Within ML-HSE06 hybrid DFT, CaBi2O4 (P42/mbc) is found to have an estimated band-gap energy of 3.7 eV. Within ML-HSE06 hybrid DFT, SrCuSbTe3 (P21/m) is found to have an estimated band-gap energy of 1.1 eV. Within ML-HSE06 hybrid DFT, MgBeH14C17 (Pbcn) is found to have an estimated band-gap energy of 4.0 eV. Within ML-GW (G0W0@r²SCAN), Sc2S3 (scandium(III) sulfide) (P-1) is found to have an estimated band-gap energy of 2.8 eV.